Fe3 Ga4 V9 (space group Immm, #71) | ML-r²SCAN | ω$_p$,max 2.38 eV
Rh5 Ta1 (space group Cmmm, #65) | ML-r²SCAN | ε″ (interband, 5 eV) 8.12
Al1 Ca7 (space group I4/mmm, #139) | ML-r²SCAN | ε″ (interband, 1 eV) 25.6
Ba1 La1 Pt1 Sr2 (space group P4/mmm, #123) | ML-r²SCAN | solar absorptance of an opaque sample 45.6 %
O8 Sn1 Zr3 (space group P2, #3), oxygen-site vacancy | ML-r2SCAN, against HSE06's band edges | deepest defect energy level (above the VBM or below the CBM, whichever is closer) 2.37 eV
PdCoO$_2$(01$\bar{1}$2) contact on silver sulfate (001) | ML-r2SCAN+rVV10 with HSE06 band edges (remark: this method failed a lab check) | barrier height Φ$_{Bp}$ 1.88 eV
Mg1 Sn3 Te4 (space group P4/mmm, #123) | ML-r2SCAN+rVV10 | ρ × λ (best axis) 412 ×10⁻¹⁶ Ω m²
Ge3 N4 W1 (space group P3m1, #156) | ML-r²SCAN | visible light transmittance of a 10 nm film 57.1 %
CaScBi6 (space group I4/mmm) | ML-r2SCAN+rVV10 | dip position in the reflection spectrum 485 nm
Ba7 La1 Sr7 Y1 (space group F$\bar{4}$3m, #216) | ML-r²SCAN | B/G 1.85
Bi11 O24 V1 (space group P1, #1) | ML-HSE | E(lowest non-FM order) − E(FM) -2 meV per magnetic atom
As4 O2 Sb2 Se7 (space group C2/m, #12), (112)-oriented surface, from the bulk band edges | ML-HSE | electron affinity χ 4.18 eV